Machine-learning estimates for possibly hypothetical materials:

hexagonal molybdenum disulfide (0001) on zirconium dodecaboride (100), fit 2; ML-r2SCAN+rVV10 (remark: this method failed a lab check); ideal work of separation 0.75 J m⁻²
diyttrium carbide (10-14) on tin(IV) fluoride (001); ML-r2SCAN+rVV10 (remark: this method failed a lab check); ideal work of separation 4.45 J m⁻²
scandium disilicate (010) on indium nitride (0001)A; ML-r2SCAN+rVV10 (remark: this method failed a lab check); ideal work of separation 1.84 J m⁻²
Fm-3m Rb2O(100) on F-43m GaAs(111)A, fit 2; ML-r2SCAN+rVV10 (remark: this method failed a lab check); ideal work of separation 0.42 J m⁻²
P4/mmm CuAu(101) on P42/mnm ZnF2(100), fit 2; ML-r2SCAN+rVV10 (remark: this method failed a lab check); ideal work of separation 0.56 J m⁻²
copper zinc silicon sulfide (010) on rhombohedral lanthanum aluminate (01-12); ML-r2SCAN+rVV10 (remark: this method failed a lab check); ideal work of separation 1.00 J m⁻²
4H silicon carbide (0001)A on thulium oxysulfide (0001); ML-r2SCAN+rVV10 (remark: this method failed a lab check); ideal work of separation 2.71 J m⁻²
titanium disilicide (010) (Cmcm) on silicon diselenide (110); ML-r2SCAN+rVV10 (remark: this method failed a lab check); ideal work of separation 0.82 J m⁻²
lithium arsenide (0001) on indium phosphide (110); ML-r2SCAN+rVV10 (remark: this method failed a lab check); ideal work of separation 0.76 J m⁻²
P42/mnm RuO2(110) on P-1 HfZrO4(001) [baddeleyite (001)]; ML-r2SCAN+rVV10 (remark: this method failed a lab check); ideal work of separation 1.79 J m⁻²
tin dioxide (100) on praseodymium nitride (100); ML-r2SCAN+rVV10 (remark: this method failed a lab check); ideal work of separation 0.89 J m⁻²
Cu$_{6}$Sn$_{5}$ (110) on PdCoO$_{2}$ (0001), fit 2; ML-r2SCAN+rVV10 (remark: this method failed a lab check); ideal work of separation 4.01 J m⁻²
potassium chloride (100) on tetragonal hafnium oxide (001); ML-r2SCAN+rVV10 (remark: this method failed a lab check); ideal work of separation 0.37 J m⁻²
Pmmn RuB2(001) on P-4m2 CdZnTe2(100) [zincblende (110)]; ML-r2SCAN+rVV10 (remark: this method failed a lab check); ideal work of separation 1.45 J m⁻²
rubidium hexachloroplatinate (110) on lead telluride (100); ML-r2SCAN+rVV10 (remark: this method failed a lab check); ideal work of separation 0.24 J m⁻²
yttrium tetraboride (100) on neodymium oxysulfide (01-11); ML-r2SCAN+rVV10 (remark: this method failed a lab check); ideal work of separation 1.47 J m⁻²